Wherever a method is named below, the value is a machine-learned estimate of what it would give, not a calculation or measurement. Some random noise has been added.

The vacancy-dopant cluster binding energy (amount by which the neutral cluster lies below all its isolated neutral parts) for a complex of one vacancy and two Sb and two Se on adjoining lattice sites in silicon, according to ML-predicted HSE06, is 8.6 eV.
Our ML-predicted HSE06 estimate of the interstitial binding energy (relative to the existing neutral cluster and a distant neutral interstitial, positive if bound) for an extra Pt atom between lattice sites bound to a cluster of three B substituted next to a vacancy in α-Ge is 4.02 eV.
The binding energy for neutral pair from neutral constituents (energy released on pairing) for a Cu–Ta defect pair (Cu_{i}–Ta_{Ge}) in zinc blende SiGe (F-43m, no. 216, an ordered alloy), according to ML-predicted HSE06, is 1.3 eV.
For the indium-carbon pair (In_Si–C_Ge) in zincblende Si0.5Ge0.5 (an ordered alloy), the pair binding energy (neutral pair from neutral constituents, positive = bound) at the ML-predicted HSE06 level of theory is 1.1 eV.
For Mg on Ge's site next to W on Ge's site in zinc-blende SiGe (F-43m, an ordered alloy), the E_bind (neutral defects, positive if bound) at the ML-predicted HSE06 level of theory is about 0.7 eV.
